Estimates, from a fitted model

# ML-estimated enthalpy of formation from the elements [eV per atom]; ML-estimated volume per atom [Å³]; ML-estimated Hill shear modulus [GPa]; ML-estimated Young's modulus [GPa]; ML-estimated thermal expansion coefficient α [ppm/K]
BiNb3O9 -2.52 12.86 63 157 6.7
CrO4Zn -1.72 12.48 38 98 10.3
Lu5Pd3 -0.78 22.7 23 65 14.0
Br21Os3Rb7Sr -1.28 32.9 5.8 15.3 34.5
SrBN -1.06 15.52 43 107 11.3